Estimates, from a fitted model

For each compound: ML-estimated room-temperature thermal conductivity [W/(m K)]; ML-estimated enthalpy of formation from the elements [eV/atom]
P2SmV2 14, -1.1
Ho6MgTe2 4.4, -0.77
TmAsSe 3.1, -1.5
NbCu3Sb3.22Se0.78 6.9, -0.22
MgSi0.82Ge0.18N2Yb0.02O0.03 13, -1.3
SmAgSe2 0.9, -1.4
P4PdSi3 9, -0.36
Cd2Sn 38, -0.01
Fe4MgP2 7.8, -0.45
Cu3NbS3.1Se0.9 (No. 215) 3.1, -0.69
BiKO15Tm6Zr2 1.5, -3.5
Cu2F6Hg2Se 0.68, -1.4
LiY0.22Lu0.78F4 3.8, -4.0
Cu3YS4 6.0, -0.9
GeO7SeSr3 1.4, -2.5
AgAsO2 1.2, -1.0
ZrSe0.675S0.225 7.2, -1.5
Zn0.1Ni0.9F2 6.2, -2.3
Tm6MnTe2 1.5, -0.74
BaH4O6S 1.1, -1.8
AsNO3Sr2 1.9, -2.2
Bi2O2S3Sr2 1.1, -1.7
AsPdY 2.4, -1.3
IrAs1.88Ti0.12 (No. 14) 9, -0.52